Approximate values: calculated results with some random noise added.

Next is monolayer h-BN on Td-MoTe2, where approximate r2SCAN+rVV10 puts the unrelaxed interfacial cleavage energy at 0.21 J/m^2.
With approximate r2SCAN, the work of separation with slabs frozen at the interface geometry for the largely disordered Al₃Y–HfO₂ interface, with 7 O/nm² at the interface (remark: a learned potential made the glass) is 3.32 J/m^2.
The approximate r2SCAN number for the work of separation with slabs frozen at the interface geometry of the largely disordered Zr₃Cu–ZrO₂ interface, with 2 O/nm² at the interface (remark: a learned potential made the glass) is about 4.1 J/m^2.
Result for the Ag (110)/ML MoSe₂ junction, approximate r2SCAN+rVV10 level, unrelaxed interfacial cleavage energy: 0.0 J/m^2.
The table lists the approximate r2SCAN work of separation with slabs frozen at the interface geometry for AlSn on amorphous Al2O3 (remark: a learned potential made the glass) as 1.9 J/m^2.
The predicted unrelaxed interfacial cleavage energy for the 1T-TaS₂/ML ZrSe₂ junction, using approximate r2SCAN+rVV10, is 0.05 J/m^2.
System: the largely disordered CuNb–HfSiO₄ interface, with 7 O/nm² at the interface (remark: a learned potential made the glass); functional: approximate r2SCAN; work of separation with slabs frozen at the interface geometry: about 2.4 J/m^2.
